Values estimated by a neural network for possibly hypothetical materials

KAlGe3O8 (space group #8); ML-DFT (r2SCAN); mh* 4 m_0
amorphous hafnium tantalum lanthanum strontium oxide (Ta/(Hf+Ta+La+Sr) = 0.26, La/(Hf+Ta+La+Sr) = 0.22, Sr/(Hf+Ta+La+Sr) = 0.21); ML-r²SCAN+rVV10 (remark: a learned potential made the glass); mass density (ρ) 7.3 g cm⁻³
LaSc0.5In0.5O3/Ba0.5Pb0.5Zr0.75Ge0.25O3 on BaSnO3(001); an ML model of a dielectric-dependent hybrid + SOC (remark: this method failed a lab check); Ev(LaSc0.5In0.5O3) - Ev(Ba0.5Pb0.5Zr0.75Ge0.25O3) -0.4 eV
Na3NbO4 (space group #12); ML-DFT (r2SCAN); predicted VBM–CBM gap 4.4 eV
VPd5Au4 (space group #123); ML-DFT (r2SCAN); predicted VBM–CBM gap 0.0 eV
Ca2ScAsO6 (space group #14), T = 300 K; ML-DFT (r2SCAN); kL (no isotope scattering) 7 W/m·K
Gd3AlN4 (space group #8), N_i center; ML-r²SCAN with HSE06 band edges (remark: further charges may be stable); charge-state transition level (0/+) referenced to the VBM 0.8 eV
LiLuGeO4 (space group P4122), neutral O vacancy, O-rich; ML-DFT (r2SCAN); defect formation energy 4.8 eV
GaN channel with a Si0.8Nb0.2O2.1 dielectric; ML-r²SCAN with hybrid band edges (remark: a learned potential made the glass; this method failed a lab check); CBO (Si0.8Nb0.2O2.1 minus GaN) 2.3 eV
AgB3S5(100) (space group #33), from the bulk band edges; ML-DFT (r2SCAN); ionization potential (IP) 6.2 eV
AuAs2(100) (space group #14); ML-DFT (r2SCAN); work function φ 4.7 eV
PdYbPt2Si2 (space group P3m1); ML-DFT (r2SCAN); elastic shear modulus 44 GPa